Estimated by a model fitted to DFT

ML-r2SCAN run on 4H-SiC, mobile interstitial N with charge -3 finished: activation energy for migration = 2.48 eV
ML-estimated HSE06 run on alpha-Al2O3 (R-3c), Na_Al substitution next to an extra, interstitial O atom finished: fixed-charge binding energy (q = -1) = 1.61 eV
surrogate HSE06 run on c-Si, lithium in an interstitial position paired with vanadium in an interstitial position finished: binding energy (positive if they attract) (Li_i(+1) + vanadium_i(+1) → Li_i–vanadium_i(+2)) = -0.05 eV
estimated HSE06 run on polar orthorhombic HfO2, Ti-on-Hf substitution paired with Na substituting for Hf at nearest-neighbour distance finished: neutral binding energy = 0.52 eV
surrogate HSE06 run on wurtzite AlN (P63mc), Cl on N's site next to Hf on Al's site finished: binding energy for Cl_N(0) + Hf_Al(-1) → Cl_N–Hf_Al(-1) = 1.31 eV
ML-predicted HSE06 run on alpha-quartz GeO2 (P3121), Se on the O site paired with a Ge vacancy finished: binding energy (attraction positive) for Se_O(0) + v_Ge(-1) → Se_O–v_Ge(-1) = 4.57 eV
ML-HSE06 run on monoclinic ZrO2, first-neighbour pair formed by In on the Zr sublattice and Nb on the Zr sublattice (remark: shallow levels aren't counted) finished: transition level above valence band (-1/-2) = 4.63 eV
surrogate HSE06 run on HfZrO4 (Pc), K on Hf's site next to Y on Zr's site, an ordered alloy (remark: shallow levels aren't counted) finished: thermodynamic charge transition level (+1/0) from the valence band = 0.65 eV
ML-predicted HSE06 run on β-Si3N4, nearest-neighbour configuration of As occupying one N site and a vacant Si site (remark: shallow levels aren't counted) finished: +2/0 charge-state transition energy above the VBM = 1.44 eV
ML-predicted r2SCAN run on CaF2 (Fm-3m), migration of interstitial tantalum, fluorite-type, charge +5 finished: long-range migration barrier = 3.16 eV
ML-estimated HSE06 run on alpha-quartz SiO2 (P3221), nearest-neighbour configuration of Y on the Si sublattice and a single N interstitial finished: binding energy (positive if they attract) (between neutral defects) = 2.89 eV